La3O7Re (space group #20)
functional: ML-DFT-r2SCAN
elastic modulus c33: 253 GPa

BiMn2Rh (space group #47)
functional: ML-DFT-r2SCAN
formation energy with SOC: -0.16 eV atom⁻¹

Cl6NaPaV2 (space group #146)
functional: ML-r²SCAN shifted to the HSE06 gap
index of refraction for c-polarized light (589 nm): 1.98

La2Hf5NiPt (space group P-62m)
functional: ML-DFT-r2SCAN
ρλ: 18.8 ×10⁻¹⁶ Ω m²

In0.3125Ga0.6875As0.5625P0.4375/In0.0625Al0.75Ga0.1875As0.8125P0.1875 on Ge(110)
functional: ML-HSE06+SOC
estimated band gap Eg of In0.0625Al0.75Ga0.1875As0.8125P0.1875: 1.95 eV

CuGa5Rh21Sc8 (space group #166)
functional: ML-DFT-r2SCAN
density of states at the Fermi energy including spin-orbit interaction: 0.70 per eV per atom

Pb3BiRhHf3O14 (space group R-3m), neutral O vacancy
functional: ML-DFT-r2SCAN
change in total cell magnetization due to one vacancy: -0.008 μ_B

Ag2F4Pt (space group #139)
functional: ML-DFT-r2SCAN
elastic modulus c33: 66 GPa

B6ClO10Rb3 (space group #160)
functional: ML-DFT-r2SCAN
average volume per atom: 13.9 Å³/atom

Ni10ScSr (space group #47)
functional: ML-DFT-r2SCAN
largest principal value of ωp: 4.43 eV

Al4CoNi3 (space group #123)
functional: ML-DFT-r2SCAN
maximum local magnetic moment: 0.77 μ_B

non-crystalline Al0.86Si0.14O1.22N0.23
functional: ML-r²SCAN with HSE06's shift
remark: a learned potential made the glass; this method failed a lab check
refractive index n at λ = 633 nm: 1.723

In3Rh4Ta (space group #139)
functional: ML-DFT-r2SCAN
imaginary part of the interband dielectric function at 1.25 eV: 25.3

B2O5SrZn (space group #5), at 300 kelvin
functional: ML-DFT-r2SCAN
percentage contribution of tunneling to thermal conductivity: 9.2

Au2Cu3Sn2 (space group #160)
functional: ML-DFT-r2SCAN
bulk modulus: 112 GPa

H9Ir2Rb3 (space group #167)
functional: ML-DFT-r2SCAN
ρ: 4.80 g/cm3